Estimated by a model fitted to DFT

Formula; Method; Remark; Work of separation [J/m²]
film of V2B3 (010) on CsGeI3 (11-20); ML-estimated r2SCAN+rVV10; this method failed a lab check: work of separation; 2.04
P6222 TaGe2(0001) on R-3m CdCl2(0001); ML-estimated r2SCAN+rVV10; this method failed a lab check: work of separation; 0.51
Ag (111) in contact with Si-terminated W5Si3-type Mo5Si3 (110); ML-estimated r2SCAN+rVV10; this method has passed no lab check, and failed one on pairs that react; 2.04
film of hexagonal Si3N4 (10-10) on ThO2 (110); ML-estimated r2SCAN+rVV10; -; 2.43
film of TiO (20-1) on MgAg (111); ML-estimated r2SCAN+rVV10; -; 1.62
film of hexagonal GaN (11-20) on CsS (011); ML-estimated r2SCAN+rVV10; -; 0.53
Pm-3n Nb3Sn(100) on P42/mnm CrO2(101); ML-estimated r2SCAN+rVV10; -; 3.93
film of YCu5 (10-10) on GeSe (100); ML-estimated r2SCAN+rVV10; this method failed a lab check: work of separation; 1.7
film of CeO2 (111) on YF3 (101); ML-estimated r2SCAN+rVV10; -; 1
film of KErS2 (0001) on InSe (0001) [P-6m2]; ML-estimated r2SCAN+rVV10; -; 0.24
film of AcH2 (110) on Ta2N (11-2-1); ML-estimated r2SCAN+rVV10; -; 1.58
Pm-3m HfIr3(111) on P63mc AlN(11-20); ML-estimated r2SCAN+rVV10; this method failed a lab check: work of separation; 2.88